formula, space group, case, theory, remark, result
interface of β-Ga0.75Al1.25O3 with β-Al0.5In0.25Ga1.25O3 on a (−201) β-Ga2O3 substrate, -, -, an ML model of a dielectric-dependent hybrid + spin-orbit coupling, this method failed a lab check, conduction band discontinuity ΔEc (positive if higher in β-Al0.5In0.25Ga1.25O3) -0.75 eV
β-Ga2O3(-201) covered by HfPt3, -, -, ML-DFT (r2SCAN), -, γ_int 0.84 J/m2
Pm-3m Na3OCl(100)/R-3 La4Ti3O12(0001), -, -, ML-r2SCAN+rVV10, this method failed a lab check, W_sep 1.51 J/m2
"amorphous SiO2/HfO2 with a mixed-oxide dipole layer (50% Y, 50% Ga)", -, -, ML-DFT (r2SCAN), a learned potential made the glass; this method failed a lab check; the HfO2 is largely crystalline, ΔVth -0.178 V
Cs3NbSe4, Pnma, -, ML-hybrid DFT (HSE06), -, predicted band gap Eg 2.96 eV
triclinic AcNaP2S6, "P-1, No. 2", -, ML-hybrid DFT (HSE06), -, high-frequency dielectric constant ε∞ 4.64
stack of two Al2I monolayers, -, -, ML-r2SCAN+rVV10, this method failed a lab check, work of separation W_sep 0.236 J/m2
monoclinic LaO12Sc7, "C2/c, No. 15", "neutral scandium vacancy, Sc-rich", ML-DFT (r2SCAN), -, defect formation energy 13.06 eV
monoclinic O5Sn2W, "C2/m, No. 12", -, ML-DFT (r2SCAN), -, hole effective mass 2.21 m_e
orthorhombic Ga2N2O3SiSr (011) surface, "P212121, No. 19", from the bulk band edges, ML-hybrid DFT (HSE06), -, ionization potential 6.42 eV
hexagonal LaSc2Zn6, "P6/mmm, No. 191", -, ML-DFT (r2SCAN), -, modulus of rigidity 44.0 GPa
interface of β-AlGaO3 with β-Al0.75In0.5Ga0.75O3 on a (001) β-Al0.5Ga1.5O3 substrate, -, -, an ML model of a dielectric-dependent hybrid + spin-orbit coupling, this method failed a lab check, valence band discontinuity ΔEv (positive if higher in β-AlGaO3) -0.31 eV
rhombohedral SSc2Te, "R-3m, No. 166", -, ML-hybrid DFT (HSE06), -, predicted band gap Eg 0.00 eV
In0.875Ga0.125P/In0.4375Al0.5625As on InP(001), -, -, ML-HSE06 + spin-orbit coupling, this method failed a lab check, conduction band discontinuity ΔEc (positive if higher in In0.4375Al0.5625As) 0.29 eV
HfMn4Ni5Pt10, C2/m, -, ML-OFR2, -, predicted band gap Eg 0.00 eV
tetragonal AgInSe4Zn2, "P4/m, No. 83", -, ML-DFT (r2SCAN), -, bulk elastic modulus 47.4 GPa
tetragonal NNi2Sb, "P4/mmm, No. 123", -, ML-DFT (r2SCAN), -, predicted band gap Eg 0.00 eV
Mg2NpSc3CuO10, Pbam, Cu vacancy, ML-DD-RSH-CAM, further charges may be stable, (+/0) charge transition level above the VBM 1.42 eV
amorphous ZrO2 with a NiTc overlayer, -, -, ML-DFT (r2SCAN), a learned potential made the glass; this method failed a lab check, effective metal work function 4.33 eV
monoclinic Ga8Ni2O15 (10-1) surface, "C2/m, No. 12", -, ML-DFT (r2SCAN), -, ionization potential 6.31 eV
Fm-3m TaC(100) on R-3m YOF(0001), -, -, ML-r2SCAN+rVV10 with HSE06 band edges, this method failed a lab check, ΦBn 1.95 eV
hexagonal C4FeHg6Pd6Si2 (10-11) surface, "P-62m, No. 189", -, ML-DFT (r2SCAN), -, surface energy σ 0.78 J/m2
NdGd9Cr2SbS6O12, Pc, (010) surface, ML-DFT (r2SCAN), 4f levels left out, ionization potential 3.34 eV
interface of InAs with Al0.875In0.125As on a (110) In0.25Al0.75As substrate, -, -, ML-HSE06 + spin-orbit coupling, this method failed a lab check, valence band discontinuity ΔEv (positive if higher in InAs) 0.74 eV